Rough figures, taken from calculations and perturbed at random.

For reference, the approximate r2SCAN with HSE06 band edges hole injection barrier for a NbO/GaAs(001) Schottky contact (remark: this method failed its lab check) is 0.55 eV.
Approximate DFT (r2SCAN) predicts the upper bound on the 3D migration barrier for Zn_i diffusion in trigonal La2O3 (#164, hexagonal, 2+ charge state) (remark: The lowest form's or the saddle's largest moves, in the smaller cell and then in HSE06, add up to over 0.8 Å, so HSE06's value is less sure) to be 1.59 eV.
Approximate r2SCAN with hybrid band edges conduction band offset (CBO, Ho0.9Zr0.1O1.55 minus 4H-SiC) for a-Ho0.9Zr0.1O1.55/4H-SiC (remark: a learned potential made the glass; this method failed a lab check: barrier for electrons; 4f levels left out): about 0.11 eV.
Property: maximum E_saddle among steps that move the dopant; system: Sn migration by the vacancy mechanism in ZnO (P63mc, wurtzite, on Zn's site, paired with a vacancy of Zn, charge 0); approximate DFT (r2SCAN) value: 0.8 eV.
For diffusion of Nb-site Mg via Nb vacancies in Nb, we find the approximate DFT (r2SCAN) activation energy for diffusion to be about 3.40 eV.
